Predictions of a model fitted to DFT for possibly hypothetical materials (not first-principles results).

Calculations on BaSn3Te2Se2 (space group Pm) with ML-DD-r2SCANH with spin-orbit coupling yield an E_g^dir − E_g (DD-r2SCANH) of 0.043 eV.

Calculations on C12H10Br2O3 (space group P-1) with ML-DD-r2SCANH with spin-orbit coupling yield an E_g^dir − E_g (DD-r2SCANH) of 0.045 eV.

Calculations on Sr3LaH9 (space group P3m1) with ML-DD-r2SCANH with spin-orbit coupling yield an E_g^dir − E_g (DD-r2SCANH) of 0.295 eV.

With ML-DD-r2SCANH with spin-orbit coupling, we obtain for AuPO4 (space group C2/c) an E_g^dir − E_g (DD-r2SCANH) of 0.085 eV.

With ML-DD-r2SCANH, we obtain for NaLi5MgTe4 (space group Cmcm) an E_g^dir − E_g (DD-r2SCANH) of 0.020 eV.

Calculations on Cd3Ir2Se3 (space group R-3) with ML-DD-r2SCANH with spin-orbit coupling yield an E_g^dir − E_g (DD-r2SCANH) of 0.047 eV.

Calculations on YBaAsSe (space group Pmma) with ML-DD-r2SCANH with spin-orbit coupling yield an E_g^dir − E_g (DD-r2SCANH) of 0.024 eV.

Calculations on Ag4(SO4)Te (space group P213) with ML-DD-r2SCANH with spin-orbit coupling yield an E_g^dir − E_g (DD-r2SCANH) of 0.045 eV.